{"formula": "NaLiTl2Pt5S9", "sg": "P-1, No. 2", "xc": "ML-DFT-HSE06", "high-frequency dielectric constant ε∞": 8.0}
{"formula": "CaMg3ZnO5", "sg": "R3m, No. 160", "xc": "ML-DFT-r2SCAN", "r2SCAN-calculated ε_inf": 3.50}
{"formula": "Ba2ZrMoO6", "sg": "I4/mmm", "xc": "ML-HSE06, on the structure from r2SCAN+U", "high-frequency dielectric constant ε∞": 5.01}
{"formula": "Y3PdO6", "sg": "R-3, No. 148", "xc": "ML-DFT-HSE06", "high-frequency dielectric constant ε∞": 4.44}
{"formula": "ordered Sn0.5Ge0.5Te0.5Se0.5", "sg": "Cm, No. 8", "xc": "ML-DFT-r2SCAN", "r2SCAN-calculated ε_inf": 24.7}
{"formula": "LiRhGeO4", "sg": "P21/m, No. 11", "xc": "ML-HSE06, on the structure from r2SCAN", "optical dielectric constant ε∞ calculated with HSE06": 4.20}
{"formula": "Ta2BiAsO8", "sg": "C2/m, No. 12", "xc": "ML-DFT-r2SCAN", "high-frequency dielectric constant ε∞": 5.67}
{"formula": "K2SnF8", "sg": "C2/m, No. 12", "xc": "ML-DFT-r2SCAN", "high-frequency dielectric constant ε∞": 1.92}